Machine-learning estimates, not calculations

## R-3m CuAlO2(01-12) on Cmcm CsCuO(110)
estimated r2SCAN+rVV10 results
W_sep: 0.5 J/m²

## andalusite-type Al₂SiO₅(101)–CoAl(110) interface
estimated r2SCAN+rVV10 results
remark: this method failed a lab check: a work of adhesion's change between two substrates
W_sep: 1 J/m²

## hexagonal Pt₂Si₃(101̄0)/cubic TiN(100) stack
estimated r2SCAN+rVV10 results
W_sep: 1.6 J/m²

## rhombohedral Y₂C(0001)/monoclinic ZnSiO₃(110) stack
estimated r2SCAN+rVV10 results
remark: this method failed a lab check: work of separation
W_sep: 2.7 J/m²

## orthorhombic Ba₂ZnBi₂(110)/tetragonal Ba₂ZnN₂(110) stack
estimated r2SCAN+rVV10 results
W_sep: 0.6 J/m²

## Fm-3m SrO(100) on P21/m ZrSe3(101)
estimated r2SCAN+rVV10 results
W_sep: 0.4 J/m²

## rhombohedral MoB₂(101̄4)/hexagonal Nb₂AlC(0001) stack
estimated r2SCAN+rVV10 results
W_sep: 5.1 J/m²

## hexagonal Re(0001)/cubic CdS(111)A stack
estimated r2SCAN+rVV10 results
remark: this method failed a lab check: work of separation
W_sep: 2.2 J/m²

## D022 NbGa₃(112)/monoclinic HfSe₃(101) stack
estimated r2SCAN+rVV10 results
remark: this method failed a lab check: work of separation
W_sep: 1.1 J/m²

## cubic NaBr(100)/hexagonal CdS(101̄0) stack
estimated r2SCAN+rVV10 results
W_sep: 0.3 J/m²

## L12 ScRh₃(100)/tetragonal CoGa₃(001) stack
estimated r2SCAN+rVV10 results
W_sep: 4.9 J/m²

## Pm-3m TiRe(100) on Fd-3m PrMg2(111)
estimated r2SCAN+rVV10 results
W_sep: 3.5 J/m²

## bcc Cs(100)/cubic PdCu₃(111) stack
estimated r2SCAN+rVV10 results
W_sep: 1.2 J/m²

## P2/c GdTaO4(001) on I-42m Cu2WS4(001)
estimated r2SCAN+rVV10 results
W_sep: 0.6 J/m²

## tetragonal Na₂HgO₂(110)/trigonal CaCd₂Sb₂(0001) stack
estimated r2SCAN+rVV10 results
W_sep: 0.6 J/m²

## orthorhombic SrHfO₃(010)/cubic KMgF₃(100) stack
estimated r2SCAN+rVV10 results
W_sep: 2.1 J/m²